Surrogate-model predictions

When a P6_3/mmc Ti(10-10)/P4/mbm Mo3B2(110) stack is calculated with ML-predicted r2SCAN+rVV10, the work of separation is 5.89 J/m².
When a Pm-3m SrTiO3(110)/P2_1/c Ba3P14(010) stack is calculated with ML-predicted r2SCAN+rVV10, the work of separation is 0.9 J/m².
When P4/mmm TiAl(101) on R-3c Zr3O(10-11) is calculated with ML-predicted r2SCAN+rVV10, the work of separation is 2.93 J/m².
We ran ML-predicted r2SCAN+rVV10 on Ti(0001) on Ta-ended TaN(10−11) (tungsten carbide structure) (remark: this method has passed no lab check, and failed one on pairs that react) and found that its work of separation is 4.6 J/m².
When BaF2(110) with a Mg(0001) overlayer is calculated with ML-predicted r2SCAN+rVV10 (remark: this method failed a lab check: a work of adhesion's change between two substrates), the work of separation is 0.35 J/m².
When I-42d AgGaTe2(110) on R-3m CuFeO2(01-12) is calculated with ML-predicted r2SCAN+rVV10, the work of separation is 0.72 J/m².
We ran ML-predicted r2SCAN+rVV10 on P42/mnm MoO2(100) on Pna21 BeSiN2(100) (remark: this method failed a lab check: work of separation) and found that its work of separation is 2.13 J/m².
We ran ML-predicted r2SCAN+rVV10 on P63/mmc Re(0001) on P21/c As2Se3(010) (remark: this method failed a lab check: work of separation) and found that its work of separation is 2.46 J/m².
When a Pm-3m VRh3(100)/Aem2 Bi2TeO5(100) stack is calculated with ML-predicted r2SCAN+rVV10 (remark: this method failed a lab check: work of separation), the work of separation is 2.16 J/m².
When a P6_3/mmc Ho(0001)/P6/mmm SrAg5(11-21) stack is calculated with ML-predicted r2SCAN+rVV10, the work of separation is 2.35 J/m².
When a P6_422 TaSi2(0001)/Pm-3m TiRe(100) stack is calculated with ML-predicted r2SCAN+rVV10, the work of separation is 5.37 J/m².
When a F-43m GaP(100)/Pm-3m KMgF3(100) stack is calculated with ML-predicted r2SCAN+rVV10, the work of separation is 0.7 J/m².
When a Pnma NiSi(001)/Pnma HfSi(001) stack is calculated with ML-predicted r2SCAN+rVV10, the work of separation is 2.75 J/m².
When a Fm-3m Pb(111)/P-3m1 Sb2Te(0001) stack is calculated with ML-predicted r2SCAN+rVV10, the work of separation is 0.55 J/m².
We ran ML-predicted r2SCAN+rVV10 on a C2/m TaAs2(20-1)/Pm-3m HoMg(100) stack and found that its work of separation is 3.11 J/m².
We ran ML-predicted r2SCAN+rVV10 on an I-42d CuAlTe2(110)/Fm-3m SrF2(110) stack and found that its work of separation is 0.75 J/m².